Task: estimate the ML model of the study of adsorption in HSE06 (starting from r2SCAN's structures) result for the (001) surface plane of tetragonal NiMo (P4/nmm).
Answer: HSE06 adsorption energy of CO -1.86 eV